Output of a DFT surrogate for materials that may not exist:

Cr2Pt5Rh10Au2 (Amm2, orthorhombic) by ML-r2SCAN meta-GGA → estimated band gap 0.00 eV
Ti3Pt2O2 (P63/mmc, hexagonal) by ML-r2SCAN meta-GGA → estimated band gap 0.00 eV
MgNBr (R-3m, rhombohedral) by ML-r2SCAN+D4 → estimated band gap 2.09 eV
Na3H5Se4O16 (P-1, triclinic) by ML-TASK → estimated band gap 5.55 eV